formula  symmetry  system  method  remark  result
Ti2NiSi2  P4/mbm  -  ML-r2SCAN  -  E_form -0.77 eV atom⁻¹
CaMnMo2O8  Cmmm  -  ML-r²SCAN+U  -  incompressibility 144 GPa
IrNi2Sc5 (1 0 2)  I4/mcm, No. 140  -  ML-r2SCAN  -  r²SCAN ΔE_ads(H) -1.07 eV
SrNa2O4  I41/a  -  ML-HSE06  -  estimated band-gap energy 4.27 eV
As–Sb–Se glass (37 at.% As, 9 at.% Sb and 54 at.% Se)  -  -  ML-r²SCAN+rVV10  a learned potential made the glass  modulus of elasticity 16.2 GPa
Np7O46Sr7Ti8V  R3, No. 146  -  ML-r²SCAN+U  -  incompressibility 127 GPa
Tl(0001) on LaAlO3(11−20) (rhombohedral perovskite structure)  -  -  ML-r²SCAN+rVV10 with HSE06 band edges  -  n-type Schottky barrier height 1.27 eV
Eu2(CH2O2N)(BO3)  Ama2  (010) surface  ML-r2SCAN  -  IP 3.26 eV